Estimates from a network trained on simulations (not calculations).

Sr$_{2}$TiO$_{4}$ (distrontium titanate) (P4$_{1}$22, No. 91), Ti$_\text{Sr}$ center by ML-r²SCAN with HSE06 band edges (remark: further charges may be stable) => (0/1+) CTL above the VBM 4.1 eV
Li$_{2}$O(111) with an AgMg(110) overlayer by ML-r²SCAN+rVV10 (remark: this method failed a lab check) => ideal work of separation 0.4 J/m²
Ba3SrZn2W2O12 (R3m), Eu on Sr's site by ML-hybrid DFT (HSE06) (remark: further charges may be stable) => (0/1+) CTL above the VBM 2.4 eV
Ca2ThI2N2 (Cmce), calculated at 300 K by ML-r²SCAN+rVV10 => isotopically pure κ$_{ph}$ 2.9 W m-1 K-1
Sr$_{2}$IrCuGa$_{4}$ (Amm2, No. 38) by ML-DFT (r2SCAN) => bulk modulus B 59 GPa
Lu$_{4}$Ge$_{3}$O$_{12}$ (I-43d, No. 220), Lu/Ge site exchange, charge: 0 by ML-DFT (r2SCAN) => ΔE for site exchange of a nearby atom pair 3.8 eV
K$_{8}$Rb$_{8}$AgBi$_{8}$Au$_{7}$ (P-1, No. 2) by ML-hybrid DFT (HSE06) => estimated band gap E$_{g}$ 1.1 eV
interface of ZnS$_{1-x}$Te$_{x}$ (x = 0.8125) with In$_{0.8125}$Al$_{0.1875}$As$_{0.75}$P$_{0.25}$, strained to In$_{0.625}$Al$_{0.375}$As (001) by ML-HSE06+SOC (remark: this method failed a lab check) => VBM of ZnS$_{0.1875}$Te$_{0.8125}$ relative to In$_{0.8125}$Al$_{0.1875}$As$_{0.75}$P$_{0.25}$ 0.0 eV
Cu$_{2}$GeS$_{3}$(010) (Cc)/BaTe$_{3}$(001) (P-42$_{1}$m) interface, coincidence cell 2 by ML-r²SCAN+rVV10 with HSE06 band edges => VBM of Cu$_{2}$GeS$_{3}$ relative to BaTe$_{3}$ 0.5 eV
Sr$_{2}$SnSi (Amm2, No. 38), (102) surface plane by an ML model of the study of adsorption in HSE06+D4 (starting from r²SCAN's structures) => H* adsorption energy ΔE$_{ads}$ (hybrid DFT, HSE06+D4) -0.6 eV
largely disordered AgTa in contact with Al$_{2}$O$_{3}$, with 7 interfacial O atoms per nm² by ML-DFT (r2SCAN) (remark: a learned potential made the glass; this method failed a lab check) => effective work function 4.5 eV
Ag(111) (Fm-3m) on GdGaO$_{3}$(110) (Pnma) by ML-r²SCAN+rVV10 with HSE06 band edges (remark: this method failed a lab check; 4f levels left out) => electron Schottky barrier 2.4 eV
Cs$_{6}$Rb$_{2}$CuAg$_{3}$Au$_{4}$Br$_{24}$ (I4/mmm, No. 139) by ML-r²SCAN+rVV10 => estimated band gap E$_{g}$ 0.2 eV
Sr$_{3}$CaMo$_{4}$O$_{16}$ (P-1, No. 2), Va$_\text{O}$ center by ML-hybrid DFT (HSE06) (remark: further charges may be stable) => (0/1+) CTL above the VBM 4.0 eV
amorphous Ti57Ta34Si9 oxide by ML-r²SCAN+rVV10 (remark: a learned potential made the glass) => E-modulus 101 GPa
TlSbO2 (Cc) by ML-DFT (r2SCAN) => bulk modulus B 18 GPa
Y3RhZn2 (Cmmm) by ML-DFT (r2SCAN) => room-temperature resistivity 40 uOhm cm
BaSr$_{2}$CaS$_{5}$ (I4/mcm, No. 140), at 300 K by ML-r²SCAN+U => isotopically pure κ$_{ph}$ 1.3 W m-1 K-1
LaNi3Ge2Ir3Pd4 (Pmn21), (230) surface by an ML model of the study of adsorption in HSE06 (starting from r²SCAN's structures) => F adsorption energy (HSE06) -1.0 eV
Cs$_{4}$Hg$_{3}$Zn$_{3}$Si$_{2}$Se$_{12}$ (P1, No. 1) by ML-DFT (r2SCAN) => electronic contribution to the dielectric constant from r2SCAN 5.4
TiNbWAl (P4mm) by ML-DFT (r2SCAN) => estimated band gap E$_{g}$ 0.0 eV
film of AuCu on Si(111) by ML-DFT (r2SCAN) => energy per unit interface area 0.6 J/m²
CoCu2SiS4(110) slab (Pmn2_1, No. 31) by ML-r²SCAN+rVV10 => ionization potential (IP) 5.3 eV
Sr$_{2}$Mn(VO$_{4}$)(V$_{2}$O$_{7}$) (P2$_{1}$/c, No. 14), (010) surface plane, from the bulk band edges by ML-hybrid DFT (HSE06) => ionization potential (IP) 7.4 eV
Al$_{3}$Fe$_{2}$Hg$_{2}$Sb$_{2}$O$_{14}$ (C2/c, No. 15) by ML-r²SCAN+U => electron effective mass 1.6 m₀
LaScSi$_{6}$ (P4/mmm, No. 123) by ML-DFT (r2SCAN) => E$_{f}$ -0.3 eV per atom
interface of In$_{0.4375}$Al$_{0.375}$Ga$_{0.1875}$As$_{0.375}$Sb$_{0.625}$ with AlAs$_{1-x}$Sb$_{x}$ (x = 0.6875), strained to InP (001) by ML-HSE06+SOC (remark: this method failed a lab check) => CBM of AlAs$_{0.3125}$Sb$_{0.6875}$ relative to In$_{0.4375}$Al$_{0.375}$Ga$_{0.1875}$As$_{0.375}$Sb$_{0.625}$ 0.1 eV
Ca0.5Pb0.5SnO3/PbZr0.75Sn0.25O3 on BaSnO3(001) by an ML model of a dielectric-dependent hybrid+SOC (remark: this method failed a lab check) => CBM of PbZr$_{0.75}$Sn$_{0.25}$O$_{3}$ relative to Ca$_{0.5}$Pb$_{0.5}$SnO$_{3}$ 0.4 eV
P4/mbm Mo3B2(201) on R-3m KErTe2(0001), fit 2 by ML-r²SCAN+rVV10 with HSE06 band edges (remark: this method failed a lab check; 4f levels left out) => electron Schottky barrier 1.9 eV
C9H4N2O4Pb (P21/c) by ML-optB86b-vdW => estimated band gap E$_{g}$ 2.4 eV
Ba$_{2}$Zr$_{2}$In$_{3}$Bi$_{21}$S$_{42}$ (Imm2, No. 44) by ML-r²SCAN+rVV10 (remark: without LO-TO splitting) => highest-frequency Γ mode without LO–TO splitting 357 cm-1
Ni$_{2}$Ga$_{2}$O$_{5}$ (Pmma, No. 51) by ML-r²SCAN+U+rVV10 => effective mass (holes) 2.8 m₀